A fitted model's guesses for real and hypothetical materials.

Compound  Space group  System  Functional  Remark  Result
Y3Si5 on SiGe(110)  -  -  ML-r2SCAN with HSE06 band edges  this method failed a lab check  electron barrier 0.67 eV
Au<sub>6</sub>AgSc  C2/m  -  ML-r²SCAN  -  bulk modulus 136 GPa
amorphous Zr61P39 oxide  -  -  ML-r2SCAN with HSE06's shift  a learned potential made the glass; this method failed a lab check  predicted Tauc gap 5.46 eV
SrCaZn2O2Te2  P3m1  -  ML-HSE06  -  predicted band gap 2.69 eV
RhPd<sub>2</sub>IrBa<sub>12</sub>  R-3  -  ML-r2SCAN+rVV10  -  formation energy -0.24 eV/atom
PtTe<sub>2</sub> monolayer contacted by Mo(111)  -  -  ML-r2SCAN+rVV10 with HSE06 band edges  this method failed a lab check  electron barrier 1.14 eV
AlPdCa<sub>4</sub> (100)  I422  -  ML-r²SCAN  -  surface energy 0.62 J/m2
AgZn<sub>3</sub>Ca<sub>2</sub>As<sub>4</sub>  P-3m1  V<sub>Ca</sub><sup>×</sup>, Ca-rich limit  ML-r²SCAN  -  formation energy 4.53 eV
Li<sub>8</sub>Pa<sub>3</sub>CrAs<sub>6</sub>O<sub>24</sub>  R32  -  ML-r2SCAN+U  -  bulk modulus 63 GPa
amorphous Al48Si42Ta10 oxynitride with 32% N  -  -  ML-HSE06  a learned potential made the glass  predicted gap with tail states 3.96 eV
amorphous Si53P19Ti15Fe13 oxide  -  -  ML-r2SCAN+rVV10  a learned potential made the glass  Young's modulus 62 GPa
Ba2CeUS6  P21/c  (100) surface  ML-r2SCAN+rVV10  -  ionization potential 4.36 eV
GaSb(110) covered by YGa<sub>2</sub>  -  -  ML-r²SCAN  -  interface energy 0.53 J/m²
monolayer Sb2Te3 on AuIn2(111)  -  -  ML-r2SCAN+rVV10  -  unrelaxed work of separation 0.51 J/m²
LiCa2Ge  C222  -  ML-r2SCAN, quasi-harmonic to first order  -  mean linear thermal expansion at 300 K by r2SCAN 20.6 10⁻⁶/K
yttrium pyrosilicate (Y<sub>2</sub>Si<sub>2</sub>O<sub>7</sub>)  P2<sub>1</sub>/c  H<sub>i</sub>, under the most favorable growth conditions for the defect  ML-r2SCAN with HSE06 band edges  further charges may be stable  formation energy with Fermi level in mid gap 1.31 eV